NiZnSrF6 (#149) by ML-HSE06 => predicted electronic band gap 6.45 eV
HfO2 (Pca21), Al on Hf's site by ML-HSE06 (remark: further charges may be stable) => ε(+1/0) − E_v 0.71 eV
Y2Si (#194) by ML-r²SCAN+rVV10, quasi-harmonic to first order => r2SCAN-calculated average linear thermal expansivity at T = 300 K 9.7 ×10⁻⁶ K⁻¹
Ge2CN4 (#32), (100) slab by ML-r²SCAN+rVV10 => surface energy per unit area 1.02 J/m2
Ga5Mg (#140) by ML-r²SCAN => bulk resistivity at room temperature 17.3 μΩ cm
Ir (Fm-3m), dilute Ga solute by ML-r²SCAN => solution energy relative to the elemental solute -0.46 eV
amorphous K48Zn35Ge17 oxide by ML-r²SCAN+rVV10 (remark: a learned potential made the glass) => mass density ρ_m 3.91 g/cm3
AgNi(GeO3)(OH) (P-3m1), Ag and Ni on each other's sites, charge: 0 by ML-r²SCAN => formation energy of a close antisite pair 2.11 eV